Machine-learning estimates for materials that may not exist

Task: estimate the ML-r2SCAN result for RuNaSi in Pnma, no. 62.
Answer: B_0 81 GPa

Task: estimate the ML-r2SCAN result for Sc5Ti3FePt in Immm, no. 71.
Answer: B_0 84 GPa